Calculated results with some random noise added

We ran approximate HSE06 on the complex formed by Sc-site Al and a missing O atom (Al_Sc–V_O) in cubic Sc2O3 and found that its (+2/+1) double donor level above the valence band is 3.77 eV.

We ran approximate HSE06 on the complex formed by Si-site B and Hf-site Y (B_Si–Y_Hf) in hafnon (HfSiO4) and found that its association energy ((B_Si–Y_Hf)× formed from B_Si• + Y_Hf′, positive if bound) is 1.12 eV.

We ran approximate HSE06 on La on Hf's site next to Mg on Hf's site in HfO2 [Pca21] (remark: the host may rearrange around La_Hf–Mg_Hf(+1); the host may rearrange around Mg_Hf(+1)) and found that its association energy ((La_Hf–Mg_Hf)• formed from La_Hf× + Mg_Hf•, positive if bound) is 1.41 eV.

We ran approximate HSE06 on the complex formed by Ga-site In and Ga-site Zn (In_Ga–Zn_Ga) in wurtzite GaN and found that its (0/-1) acceptor level above the valence band is 0.38 eV.